Values estimated by a neural network for real and hypothetical materials (not simulated directly).

## ScCo2CP (No. 63)
ML-DFT-r2SCAN results
longitudinal sound speed: 7.37 km/s

## BaSc2RuGe (No. 129)
ML-DFT-r2SCAN results
longitudinal sound speed: 4.03 km/s

## Sc2NbF2 (No. 71)
ML-DFT-r2SCAN results
longitudinal sound speed: 5.71 km/s

## NaSr2Ga5Sn5 (P4mm)
ML-DFT-r2SCAN results
longitudinal sound speed: 3.23 km/s

## Ba2AgCuTe6 (No. 146)
ML-DFT-r2SCAN results
longitudinal sound speed: 2.88 km/s

## Fe(NO3)2 (Pbca)
ML-r²SCAN+U results
longitudinal sound speed: 4.39 km/s

## V2CuGa (No. 123)
ML-DFT-r2SCAN results
longitudinal sound speed: 5.48 km/s

## KLa2CuSe4 (No. 63)
ML-DFT-r2SCAN results
longitudinal sound speed: 3.79 km/s

## Mg6SnIn (No. 123)
ML-DFT-r2SCAN results
longitudinal sound speed: 4.80 km/s

## Ba2InSn3 (No. 69)
ML-DFT-r2SCAN results
longitudinal sound speed: 3.14 km/s

## Ni3Te4 (No. 12)
ML-DFT-r2SCAN results
longitudinal sound speed: 3.89 km/s

## MnTi3Te6 (No. 148)
ML-r²SCAN+rVV10 results
longitudinal sound speed: 3.61 km/s